Estimated by a model fitted to DFT

Within ML-HSE06, a complex of boron in place of one carbon atom and interstitial copper in cubic diamond (C) is found to have a complex binding energy with E_F at the conduction band's bottom of -0.39 eV.